# ML estimates (not simulated directly)

We ran ML-r²SCAN on the (210) surface of Pt2BiSb3 (space group F-43m) and found that its surface energy is 0.66 J/m2.
We ran ML-r2SCAN+rVV10 on Cs₂NbRbSe₄ (space group I-42m, #121) and found that its hole mass is 1.83 m_e.
When the (10-10) As₂Cu₄Zr₃ surface (space group P-62m, #189) is calculated with ML-r²SCAN, the surface energy is 1.69 J/m2.
When Nb3HC2O (space group P-3m1) is calculated with ML-r²SCAN, the shear modulus is 73 GPa.